Surrogate-model predictions

F-43m CdS(110) on R-3 CaPdF6(01-12) was studied in surrogate r2SCAN+rVV10, where its interfacial work of separation equals 0.59 J/m^2.
P-31c Ti6O(0001) on P63/mmc BN(0001) was studied in surrogate r2SCAN+rVV10 (remark: this method failed a lab check: work of separation), where its interfacial work of separation equals 0.54 J/m^2.
Pnma Ru4Si3(001) on C2/c Cu6Sn5(110) was studied in surrogate r2SCAN+rVV10, where its interfacial work of separation equals 3.07 J/m^2.
Within surrogate r2SCAN+rVV10, Pm-3m TiRu(100) on Pnma Mg2SiO4(100) (remark: this method failed a lab check: work of separation) is found to have an interfacial work of separation of 1.55 J/m^2.
Within surrogate r2SCAN+rVV10, rhombohedral NiS(112̄0) on cubic Cu₃Au(100) is found to have an interfacial work of separation of 2.22 J/m^2.
Rh(001) on a ZrSi(111) (FeB type) substrate was studied in surrogate r2SCAN+rVV10 (remark: this method has passed no lab check, and failed one on pairs that react), where its interfacial work of separation equals 4.92 J/m^2.
cubic MgCu₂(110) on hexagonal YSi₂(101̄0) was studied in surrogate r2SCAN+rVV10, where its interfacial work of separation equals 2.75 J/m^2.
tetragonal WB(001) on tetragonal NbTe₄(100) was studied in surrogate r2SCAN+rVV10, where its interfacial work of separation equals 1.1 J/m^2.